| compound | method | shortest distance across [Å] |
|---|---|---|
| RbI(110) grown on NiSi2(111) | ML-r²SCAN+rVV10 | 2.90 |
| MoO3(100) grown on TaON(111) | ML-r²SCAN+rVV10 | 2.30 |
| InSb(110) grown on AgCl(100) | ML-r²SCAN+rVV10 | 2.68 |
| TiAl(001) grown on Ga2AsP(100) [zincblende (110)] | ML-r²SCAN+rVV10 | 2.44 |
| P41212 Ti5Si4(001) on P42/mnm RuO2(110) | ML-r²SCAN+rVV10 | 1.74 |
| KMgF3(110) grown on NiSi3P4(102) | ML-r²SCAN+rVV10 | 1.78 |
| Fm-3m LiF(100) on R-3m LiRhO2(0001) | ML-r²SCAN+rVV10 | 1.85 |
| SrPd5(11-21) grown on Ge(111), fit 2 | ML-r²SCAN+rVV10 | 2.36 |